These notes report only estimates from a machine-learned model of what the named methods would give, not calculations or measurements. Some random noise has been added.

The entry for the Cr(110)/baddeleyite-type HfO2(-111) boundary decorated with 9.2e14 atoms/cm² of Al (remark: this method failed a lab check: a work of adhesion's change between two substrates) records the estimated r2SCAN+rVV10 relaxed adhesion energy (work per area to split the interface, minimized over which surface keeps the impurity) as about 1.6 J/m².
We report the estimated HSE06 binding energy (energy released when two neutral defects form a neutral pair) for a pair of adjacent defects in SnO2 (P42/mnm) comprising an interstitial Pt atom and a single Te atom replacing O as about 1.50 eV.
[estimated r2SCAN] The segregation energy (dopant energy at the best interface site minus that inside the semiconductor) for As at a site normally held by Si at the interface of CuAl on Si(001) (remark: an idealized interface) is -1.4 eV.
When Na at an interstitial site at the interface of SiGe(001) with an overlayer of NiSi2 (remark: an idealized interface) is treated with estimated r2SCAN, the interface segregation energy is -0.86 eV.
The estimated HSE06 binding energy (energy released when two neutral defects form a neutral pair) for the nearest-neighbour configuration of one Cu atom in place of a host Ge atom and the Na_i defect in SiGe, ordered as zinc blende (the real alloy is random) is 1.26 eV.
Estimated HSE06 predicts the attachment energy (one extra neutral interstitial joining a neutral cluster, positive if bound) for a cluster of one Sn substituted next to a vacancy in Si with the Mn_i defect attached to be about 2.4 eV.
Note on an interstitial Co atom immediately neighbouring one Nb atom in an interstitial position in silicon: binding energy (cost of moving the two defects far apart, all species neutral) with estimated HSE06 is 1.5 eV.
Here the relaxed separation energy per unit area for an interface holding Zr at a coverage of 0.40 ML between Au(001) and rutile-type IrO2(100) (remark: not checked against measurements) is given by estimated r2SCAN as about 0.55 J/m2.
For reference, the estimated r2SCAN relaxed film-substrate work of separation for the Au(111)/Sr-ended SrHfO3(101) (orthorhombic perovskite structure) stack with 3.8 atoms/nm² of B between the layers (remark: not checked against measurements) is about 1.47 J/m².
Estimated HSE06 binding energy (energy released when two neutral defects form a neutral pair) for Be at a site normally held by Ge and an interstitial Cu atom in adjacent positions in the SiGe, ordered as zinc blende (the real alloy is random) lattice: about 1.6 eV.
The predicted bulk-to-interface transfer energy (dopant energy at the best interface site minus that in the semiconductor) for an extra Hf atom between lattice sites at the buried interface of Ir-covered Si(111) (remark: an idealized interface), using estimated r2SCAN, is -3.31 eV.
When the interface between CuPd(110) and X1 oxyorthosilicate-type La2SiO5(-101) containing 2.8 atoms of C per square nanometre (remark: not checked against measurements) is treated with estimated r2SCAN, the interfacial work of separation (both surfaces relaxed, impurity retained by the one that binds it more strongly) is about 0.5 J/m2.
With the estimated r2SCAN functional, the film-substrate work of separation (including relaxation, with the impurity remaining on the surface where it is more stable) for the Cr(110)-on-rock salt-type TaN(001) interface carrying 10.4 atoms of C per square nanometre (remark: not checked against measurements) works out to about 3.6 J/m².
